Surrogate-model predictions

Bi(0001)/MoO3(100) stack by ML-predicted r²SCAN+rVV10 (remark: this method failed a lab check: a work of adhesion's change between two substrates) → W_sep 0.52 J m⁻²
I4/m Nb5Se4(110) deposited on Fm-3m Al(100) by ML-predicted r²SCAN+rVV10 → W_sep 1.3 J m⁻²
P-31m Ta2N(0001) deposited on Fm-3m Rh(111) by ML-predicted r²SCAN+rVV10 → W_sep 6.39 J m⁻²
Fm-3m Co2MnSi(110) on Fm-3m Ag(100) by ML-predicted r²SCAN+rVV10 → W_sep 2.66 J m⁻²